Formula	Space group	Method	Result
orthorhombic BaGa2O4	Pna21, #33	an ML model of a calculation of effective masses (r²SCAN on HSE06's structure, without spin-orbit coupling)	average effective mass of holes 12 m_e
orthorhombic GdNbO4	Cmc21, #36	ML-DFT-r2SCAN	hole effective mass m_p* 3 m_e
YInGe2O7	C2	ML-DFT-r2SCAN	hole effective mass m_p* 4 m_e
monoclinic Rb4CuAuP2	C2/m, #12	ML-r²SCAN+rVV10	hole effective mass m_p* 2.3 m_e
monoclinic K3Li6Mg3Ga5N10	P21/c, #14	ML-DFT-r2SCAN	hole effective mass m_p* 2.4 m_e
triclinic NaLaP2O7	P1, #1	ML-DFT-r2SCAN	hole effective mass m_p* 7 m_e
rhombohedral LaPdF6	R-3m, #166	ML-DFT-r2SCAN	hole effective mass m_p* 7 m_e
monoclinic Mg2Al4Ge5O18	Pm, #6	ML-DFT-r2SCAN	hole effective mass m_p* 6 m_e
C5H11RbO8S	P21	ML-r²SCAN+rVV10	hole effective mass m_p* 14 m_e
tetragonal Cs2NpBr2Cl4	I4/mmm, #139	ML-r²SCAN+rVV10	hole effective mass m_p* 11 m_e
triclinic C13H17NO3S3	P-1, #2	ML-r²SCAN+rVV10	hole effective mass m_p* 9 m_e
YScNi2Sb2	P-4m2	ML-DFT-r2SCAN	hole effective mass m_p* 0.4 m_e